Estimated by a model fitted to DFT

{"formula": "Pm-3n Nb3Pt(100) on Pca21 ZrO2(100)", "xc": "ML-predicted r2SCAN+rVV10", "remark": "this method failed a lab check: work of separation", "separation work [J/m²]": 2.84}